Estimates, from a fitted model

Columns: ML-estimated mean atomic volume [Å³]; ML-estimated formation enthalpy [eV/atom]
Cs4U2Ta5S17: 26.1, -1.43
Th3Rh5: 19.61, -0.86
BaUTe2O8: 16.35, -2.30
UAg3: 20.0, 0.03
LaUO: 21.1, -1.96
ThSn0.6Te0.4Au: 25.2, -0.85
P4/nmm Mg2UCo: 19.93, -0.06
Rb2U2S3O16: 15.18, -2.30
I41/acd Na2USi0.94Ge0.06O6: 13.61, -2.94
ScUH3O6: 11.20, -2.51
ThLi6C2OF5: 10.70, -2.47
NaLi3Th2O6: 12.76, -3.04
Zr5GaNp3: 22.8, -0.23
Rb2Th3MgW8O32: 14.13, -2.67
UNi: 17.63, -0.20
Ce0.44U0.56: 25.6, -0.04